Machine-learning estimates for materials that may not exist (not simulated directly).

ML-r²SCAN gives CoPd9Tl2As2 (Cmm2) a ħω_p of 2.72 eV.
ML-r²SCAN predicts that rhombohedral YSc$_{5}$ZrC$_{4}$Sb$_{2}$HF (R3m, #160) has a ħω_p of 3.50 eV.
ML-r²SCAN gives tetragonal Bi1 Fe1 Pt5 (P4/mmm, #123) a ħω_p of 3.01 eV.
ML-r²SCAN gives orthorhombic Ir1 Sc2 Y1 (Pnma, #62) a ħω_p of 1.72 eV.
ML-r²SCAN gives orthorhombic Ag6 Ba1 Ca5 (Cmmm, #65) a ħω_p of 4.71 eV.
ML-r²SCAN gives trigonal Al3 Sc6 Zn1 (P3m1, #156) a ħω_p of 1.92 eV.
ML-r²SCAN gives tetragonal Ga5 Mg1 Y4 (P4/mmm, #123) a ħω_p of 3.95 eV.
ML-r²SCAN gives monoclinic Pd3 Pt4 Zn1 (C2/m, #12) a ħω_p of 4.35 eV.
ML-r²SCAN predicts that cubic Ba3 N1 S1 (Pm-3m, #221) has a ħω_p of 2.94 eV.
ML-r²SCAN predicts that MnRh6Pd (P4/mmm) has a ħω_p of 4.90 eV.
ML-r²SCAN gives tetragonal B1 Eu1 Hf3 Mo1 Ni2 (P-4m2, #115) a ħω_p of 2.47 eV.
ML-r²SCAN predicts that monoclinic Ba5 Ir2 (C2/c, #15) has a ħω_p of 1.65 eV.
ML-r2SCAN+rVV10 gives tetragonal Ba2 N1 Zn1 (I-42d, #122) a ħω_p of 2.05 eV.
ML-r²SCAN gives orthorhombic Hf2 N1 Sc1 (Immm, #71) a ħω_p of 3.63 eV.
ML-r²SCAN gives rhombohedral Al1 Au4 Cu2 Sb1 (R-3m, #166) a ħω_p of 6.37 eV.
ML-r²SCAN predicts that orthorhombic Ti1 Zr2 (Pnma, #62) has a ħω_p of 2.56 eV.
ML-r²SCAN gives tetragonal Ga1 Mn14 W1 (P4/mmm, #123) a ħω_p of 2.92 eV.
ML-r²SCAN gives tetragonal Co1 La2 Zn4 (P4/nmm, #129) a ħω_p of 2.52 eV.
ML-r²SCAN gives rhombohedral Ag7 Si2 Sr3 (R-3m, #166) a ħω_p of 3.62 eV.
ML-r²SCAN predicts that Zr2NbRh5 (Pbam) has a ħω_p of 2.94 eV.
ML-r²SCAN gives CaTi2Pd3 (P4/mmm) a ħω_p of 3.52 eV.
ML-r²SCAN gives tetragonal Ba2 In7 Mg2 Zn2 (P-4m2, #115) a ħω_p of 4.43 eV.
ML-r²SCAN gives tetragonal Ge3 La2 Rh4 Zn1 (P-4m2, #115) a ħω_p of 3.63 eV.
ML-r²SCAN predicts that SmFeAl4 (P21/m) has a ħω_p of 2.25 eV.
ML-r²SCAN gives tetragonal Al2 Co2 Fe1 Sc2 Zr1 (P-4m2, #115) a ħω_p of 2.32 eV.
ML-r²SCAN predicts that rhombohedral Ce2 Co15 Mg2 Sr1 Zn2 (R-3m, #166) has a ħω_p of 2.71 eV.
ML-r²SCAN predicts that hexagonal Ca1 Ga2 La1 Ni4 (P-6m2, #187) has a ħω_p of 4.71 eV.
ML-r2SCAN+rVV10 gives Sn4SbFSe2 (P2/m) a ħω_p of 3.15 eV.
ML-r²SCAN predicts that tetragonal Ag4 Al1 Ba2 Cr4 Mn5 (P4, #75) has a ħω_p of 2.05 eV.
ML-r²SCAN predicts that CaGa3CoNi2 (P4/mmm) has a ħω_p of 3.99 eV.
ML-r²SCAN gives monoclinic La2 O24 Ti1 V11 (P2$_{1}$/c, #14) a ħω_p of 0.31 eV.
ML-r²SCAN predicts that orthorhombic Al8 Co8 Sm1 Sn6 V9 (Cmmm, #65) has a ħω_p of 1.62 eV.